{"compound": "C32H28Cl4CuN6O2", "space_group": "P-1", "method": "ML-r2SCAN+rVV10", "electron effective mass m* [mₑ]": 19.1}
{"compound": "Ge2Se4Br2Cl16O9", "space_group": "C2/c", "method": "ML-r2SCAN+rVV10", "electron effective mass m* [mₑ]": 7.9}
{"compound": "Cs4Sb2O5", "space_group": "Cm", "method": "ML-r2SCAN+rVV10", "electron effective mass m* [mₑ]": 1.50}
{"compound": "Rb3Sc2AlF12", "space_group": "P-1", "method": "ML-r2SCAN", "electron effective mass m* [mₑ]": 16.6}